Surrogate-model predictions

When the F-on-O substitution and the Nb-on-Hf substitution side by side in HfO2 (Pca21) is calculated with surrogate HSE06 (remark: shallow levels aren't counted), the location of ε(-2/-3) above the valence band edge is 5.53 eV. When the La_C-V_C pair in charge state -1 in SiC (4H) is calculated with ML-predicted HSE06, the long-range migration barrier is 4.76 eV.